Estimates, from a fitted model

For each compound: ML-estimated band-gap energy [electron-volts]; ML-estimated atomic volume Ω [Å³]; ML-estimated bulk modulus K [gigapascals]; ML-estimated ΔH_f [eV per atom]
F2 O9 Sr2 Ti4, 3.11, 12.3, 121, -3.46
Cs5P4.75Sb0.25Se12, 2.12, 33, 12.2, -0.75
WO0.08S1.92, 2.09, 17.8, 56, -0.89
CsCeCdS3, 2.67, 30, 28.1, -1.73
Fe3 Ge2 Ho1 O11 Tl4, 2.09, 15.9, 72, -1.70
Tl0.4Cu1.6HgGeS4, 1.47, 21, 65, -0.39
H8 I6 Ir1 N2, 1.32, 20, 13.1, -0.33
Rb2MgSn3S6.4O1.6, 2.70, 27, 26.6, -1.14
H1 Rb1 Ta1 Te5, 1.02, 32, 15.7, -0.44
La2Sb2.94Ru0.06H5O10, 2.81, 13.2, 49.2, -1.87
monoclinic K3 Sb1 Se11 V2 [Cc], 1.26, 28, 17.9, -0.73
Au1 Cl6 Cs2 K1, 1.94, 32, 14.0, -1.53
O10 Sm4 Sr3, 4.94, 15.9, 111, -3.47
Y4H2O7, 5.28, 12.0, 119, -3.30
Si0.2TePb0.8, 0.52, 32, 34.2, -0.30
O1 Re1 S1, 1.26, 13.8, 188, -1.00
LaHS, 2.41, 18.6, 76, -1.78
LiTbSe2, 2.58, 23, 42.8, -1.91
monoclinic ZnW0.39Mo0.61O4 [P2/c], 3.17, 11.2, 154, -2.02
Mg3Tl4Zn9Te6S12, 1.72, 25, 46.7, -0.78
tetragonal Na2Zn0.03Cd0.97SnS4 [I-4], 2.55, 26, 28.7, -0.93
Lu0.94Eu0.06PO4, 8.53, 11.7, 168, -3.39
Rb2As2PdPt3S12, 1.64, 24, 25.1, -0.50
Cl5 K1 Li1 Tl1, 3.22, 26, 15.8, -1.50